Machine-learning estimates, not calculations

[surrogate r²SCAN+rVV10] tetragonal MnIr(112)/anti-ThCr2Si2-type Gd₂BiO₂(001) junction: interfacial work of separation = 3.09 J/m^2